Estimated by a model fitted to DFT

According to ML-predicted HSE06, the Cu–O complex (Cu_i–O_i) in corundum (Al2O3) has an E_bind for E_F at the CBM (positive = bound) of 0.17 eV. At the ML-estimated HSE06 level, the In–vacancy complex (In_Ga–V_Ga) in wurtzite GaN shows an E_bind for In_Ga[0] + V_Ga[2-] → (In_Ga-V_Ga)[2-] (positive = bound) of 0.12 eV. According to ML-HSE06, the N–W complex (N_As–W_Ga) in ZB GaAs has an E_bind for N_As[0] + W_Ga[+] → (N_As-W_Ga)[+] (positive = bound) of 0.48 eV. According to ML-estimated HSE06, the Be–C complex (Be_Ga–C_i) in beta-Ga2O3 has an E_bind for Be_Ga[-] + C_i[2+] → (Be_Ga-C_i)[+] (positive = bound) of 2.04 eV.